{"formula": "hexagonal Cu6GaNi", "sg": "P-6m2", "xc": "ML-r²SCAN", "estimated band gap [eV]": 0.0}
{"formula": "tetragonal La5AuIn2 (001)", "sg": "I4mm", "xc": "ML-r²SCAN", "work function [eV]": 3.1}